Machine-learning estimates, not calculations

Formula, Theory, Remark, W_sep [J m-2]
Sc2C(0001)/BaGeO3(001) junction, ML-predicted r2SCAN+rVV10, this method failed a lab check: work of separation, 1.08
Te2SO7(010)/ThOTe(001) junction, ML-predicted r2SCAN+rVV10, -, 0.2
Fm-3m HoS(100) on Cmcm YSi(010), ML-predicted r2SCAN+rVV10, -, 1.19
hexagonal GaN(10-10)/YVO4(110) junction, ML-predicted r2SCAN+rVV10, -, 1.31